Surrogate-model predictions

Pnma SrHfO3(010) on P-3m1 CaMg2Bi2(0001) by surrogate r2SCAN+rVV10 → work of separation 1.23 J/m^2
cubic BeS (110) grown on cubic AlP (110) by surrogate r2SCAN+rVV10 → work of separation 0.23 J/m^2
monoclinic TiO (20-1) grown on hexagonal LaGa2 (10-11) by surrogate r2SCAN+rVV10 → work of separation 1.51 J/m^2
cubic LiTl (100) grown on cubic Nb3Sn (100) by surrogate r2SCAN+rVV10 → work of separation 2.1 J/m^2
P4132 Nb3Al2C(110) on I-43d Sc4C3(110) by surrogate r2SCAN+rVV10 (remark: this method failed a lab check: work of separation) → work of separation 3.28 J/m^2
rhombohedral CaCN2 (01-12) grown on cubic Si (110) by surrogate r2SCAN+rVV10 → work of separation 1.19 J/m^2
Pm-3m TbZn(110) on P-62m TaN(11-20) by surrogate r2SCAN+rVV10 → work of separation 2.91 J/m^2
Pmmn TaNi3(001) on P63/mmc Na3P(10-10) by surrogate r2SCAN+rVV10 (remark: this method failed a lab check: work of separation) → work of separation 1.53 J/m^2